amorphous Si70Sr30 oxynitride with 32% N / ML-DFT-r2SCAN (remark: a learned potential made the glass) / energy of formation -2.41 eV/atom
K2La4Ga3Cu9Sn12 in P63mc, No. 186 / ML-DFT-r2SCAN / compression modulus 65 GPa
KNaZrCl6(0001) surface in P-31c, No. 163, from the bulk band edges / ML-DFT-HSE06 / ionization potential (IP) 7.97 eV
amorphous Ge0.47As0.26Te0.27 / ML-r2SCAN+rVV10 (remark: a learned potential made the glass) / modulus of elasticity in tension 38.0 GPa
InGa4N5(20-21) surface in P3m1, No. 156, from the bulk band edges / ML-DFT-HSE06 / ionization potential (IP) 5.74 eV
monolayer SnSe on ZrSiTe / ML-r2SCAN+rVV10 with HSE06 band edges (remark: this method failed a lab check) / φ_Bn 1.42 eV
Co3MnS4 in P-43m, No. 215 / ML-DFT-r2SCAN / Drude plasma energy ħΩ_p 1.06 eV
In0.5625Al0.1875Ga0.25As/In0.9375Ga0.0625As0.1875P0.8125 on GaSb(001) / ML-HSE06 + SOC (remark: this method failed a lab check) / E_c(In0.9375Ga0.0625As0.1875P0.8125) - E_c(In0.5625Al0.1875Ga0.25As) 0.12 eV
pyrite-type PdAs2(100) with a fcc Co(100) overlayer / ML-r2SCAN+rVV10 (remark: this method failed a lab check) / ideal work of separation (W_sep) 2.66 J/m2
amorphous B0.42Y0.4P0.18O1.68 / ML-r2SCAN+rVV10 (remark: a learned potential made the glass) / material density 3.67 g/cc
amorphous Ge69Sr17Al14 oxynitride with 23% N / ML-DFT-r2SCAN (remark: a learned potential made the glass) / energy of formation -2.03 eV/atom
H2C3NO in Fm-3m / ML-r2SCANh (remark: without LO-TO splitting) / top zone-centre optical mode 3379 cm-1